Properties predicted by machine learning for materials that may not exist

ML-r²SCAN predicts that amorphous SiO2/HfO2 with an oxide layer of 75% Y and 25% Al (remark: a learned potential made the glass; this method failed a lab check; the HfO2 is largely crystalline) has a threshold voltage shift of -0.288 V.
ML-r2SCAN+rVV10 gives amorphous Sb51Ge17Si7S25 (remark: a learned potential made the glass) a Young's modulus of 32.0 GPa.
ML-r²SCAN gives amorphous SiO2/HfO2 with an oxide layer of 75% V and 25% Be (remark: a learned potential made the glass; this method failed a lab check; the HfO2 is largely crystalline) a threshold voltage shift of -0.088 V.
an ML model of a learned potential predicts that a-AuGeSiS (atomic ratio Au:Ge:Si:S = 13:30:4:53) has a density ρ of 3.64 g cm⁻³.